According to ML-r²SCAN, Li2CN2 in #148 has an E_form of -0.74 eV per atom. According to ML-GGA-PBEsol, ScTi4Se8 in #5 has an E_form of -1.29 eV per atom.